ML estimates for real and hypothetical materials (not simulated directly):

Compound & Symmetry & Functional & Predicted band gap E$_g$ [eV] \\
\hline
La$_3$GaO$_6$ & R3, #146 & ML-DD-RSH-CAM with spin-orbit coupling & 6.30 \\
Rb$_2$Sr$_3$PbI$_{12}$ & Fm$\bar{3}$m, #225 & ML-HSE06 & 0.73 \\
CsInVF6 & P312 & ML-HSE06 & 2.40 \\
CsRbBeBr4 & P21/m & ML-HSE06 & 5.77 \\
NaNpTeSe & R3m & ML-HSE06 & 1.44 \\
BaMg$_2$P$_2$ & P$\bar{3}$m1, #164 & ML-DD-RSH-CAM & 2.02 \\
Ti$_4$Nb$_3$Mo$_2$ & P$\bar{1}$, #2 & ML-HSE06 & 0.00 \\
Li$_4$HfTi$_2$AgS$_9$ & Amm2, #38 & ML-HSE06 & 0.00 \\